Rough figures, taken from calculations and perturbed at random.

The approximate r2SCAN number for the migration barrier (in all three dimensions) of Na_i migration in cuprite red copper oxide (#224, +1 charge state) is 0.1 eV.
The top of the highest hop in which the guest moves obtained with approximate r2SCAN for vacancy-mediated nitrogen diffusion on the sulfur sublattice in bulk 2H-moly disulfide (#194, -1 charge state, unpaired electrons: 2) is 2.88 eV.
For the segregation energy (from the interior of GaAs) of interfacial In occupying Al or Ga lattice sites in the Al0.5Ga0.5As/GaAs(001) heterostructure (1.56 x 10^14 cm^-2), approximate r2SCAN yields about -0.04 eV.
Checked the approximate HSE06 binding energy (positive if they attract) (between neutral defects) for the yttrium–carbon complex (Y_Zr–C_O) in baddeleyite (zirconium(IV) oxide) and got 3.61 eV.
Here the binding energy (positive if they attract) (Ge_Si(0) + Na_i(-1) → Ge_Si–Na_i(-1)) for the sodium–germanium complex (Na_i–Ge_Si) in low quartz (silicon(IV) oxide) (remark: the host may rearrange around Ge_Si–Na_i(-1); the host may rearrange around Na_i(-1)) is given by approximate HSE06 as about 2.7 eV.
The entry for P_i migration in β-trisilicon tetranitride (#176, +1 charge state) records the approximate r2SCAN migration barrier (along [0 0 1]) as about 0.15 eV.
Result for the phosphorus–carbon complex (P_Si–C_N) in disilicon dinitride oxide (Si2N2O) (#36), approximate HSE06 level, metastable transition level above valence band (-1/-2): about 4.7 eV.
Entry for N substituting for Ge or Si at the Si0.5Ge0.5/Si(111) heterointerface (1.95 x 10^14 cm^-2) (remark: another sort of site lies lower; the alloy is an ordered stand-in): approximate HSE06 energy relative to the main interface site (as an interstitial, in the interface) = -0.22 eV.
The entry for Sb substituting for Ge or Si at the Si0.5Ge0.5/Si(111) heterointerface (0.65 x 10^14 cm^-2) (remark: the alloy is an ordered stand-in) records the approximate r2SCAN segregation energy (from the interior of Si0.5Ge0.5) as 0.0 eV.
The approximate HSE06+SOC number for the segregation energy from the bulk of Se_Si at the a-Ti0.50Si0.50/Si contact (sample 3, plane 2, site 2, neighbours: 1 Ti, 4 Si) is about -0.9 eV.
The approximate HSE06 prediction for the binding energy (positive if they attract) (between neutral defects) of the hydrogen–vacancy complex (H_i–V_O) in A-type lanthanum sesquioxide (remark: the atom fills the vacancy) is about 3.01 eV.
